{"formula": "rhombohedral CaBe2(BO3)2", "sg": "R-3, No. 148", "xc": "ML-HSE06 hybrid DFT", "remark": "without LO-TO splitting", "highest zone-center phonon frequency [cm-1]": 1368}
{"formula": "orthorhombic Fr2CrF5", "sg": "Immm, No. 71", "xc": "ML-r2SCAN+U", "remark": "without LO-TO splitting", "highest zone-center phonon frequency [cm-1]": 546}
{"formula": "Cu(OCN)2", "sg": "P-1", "xc": "ML-r2SCAN+rVV10", "remark": "without LO-TO splitting", "highest zone-center phonon frequency [cm-1]": 2070}
{"formula": "tetragonal MgCa2O6", "sg": "P42/mnm, No. 136", "xc": "ML-r2SCAN meta-GGA", "remark": "without LO-TO splitting", "highest zone-center phonon frequency [cm-1]": 962}
{"formula": "monoclinic iron(II) pyrophosphate", "sg": "P21/c, No. 14", "xc": "ML-r2SCAN+U", "remark": "without LO-TO splitting", "highest zone-center phonon frequency [cm-1]": 1203}
{"formula": "Ag2Ba2B10O17(OH)2", "sg": "C2", "xc": "ML-r2SCAN meta-GGA", "remark": "without LO-TO splitting", "highest zone-center phonon frequency [cm-1]": 3189}
{"formula": "hexagonal Ti3Te", "sg": "P63/mmc, No. 194", "xc": "ML-r2SCAN meta-GGA", "remark": "without LO-TO splitting", "highest zone-center phonon frequency [cm-1]": 268}
{"formula": "orthorhombic TlSiSe", "sg": "Pca21, No. 29", "xc": "ML-r2SCAN meta-GGA", "remark": "without LO-TO splitting", "highest zone-center phonon frequency [cm-1]": 478}
{"formula": "tetragonal NaYTiO4", "sg": "P4bm, No. 100", "xc": "ML-r2SCAN meta-GGA", "remark": "without LO-TO splitting", "highest zone-center phonon frequency [cm-1]": 837}
{"formula": "monoclinic Mg6Ni3Bi2O12", "sg": "P21/m, No. 11", "xc": "ML-r2SCAN+U", "remark": "without LO-TO splitting", "highest zone-center phonon frequency [cm-1]": 662}
{"formula": "tetragonal Zr3AlCu2Pd", "sg": "P4mm, No. 99", "xc": "ML-r2SCAN meta-GGA", "remark": "without LO-TO splitting", "highest zone-center phonon frequency [cm-1]": 291}
{"formula": "triclinic Fe3Al5O12", "sg": "P1, No. 1", "xc": "ML-r2SCAN meta-GGA", "remark": "without LO-TO splitting", "highest zone-center phonon frequency [cm-1]": 787}
{"formula": "cubic La3Cu3Sb4", "sg": "I-43d, No. 220", "xc": "ML-r2SCAN meta-GGA", "remark": "without LO-TO splitting", "highest zone-center phonon frequency [cm-1]": 172}
{"formula": "orthorhombic strontium fluoroberyllate", "sg": "Cmcm, No. 63", "xc": "ML-r2SCAN meta-GGA", "remark": "without LO-TO splitting", "highest zone-center phonon frequency [cm-1]": 907}
{"formula": "orthorhombic KTmZrAl4Se7", "sg": "Pnma, No. 62", "xc": "ML-r2SCAN+rVV10", "remark": "without LO-TO splitting", "highest zone-center phonon frequency [cm-1]": 429}
{"formula": "orthorhombic Al4Zn5Ga6Se20", "sg": "Cmcm, No. 63", "xc": "ML-r2SCAN+rVV10", "remark": "without LO-TO splitting", "highest zone-center phonon frequency [cm-1]": 402}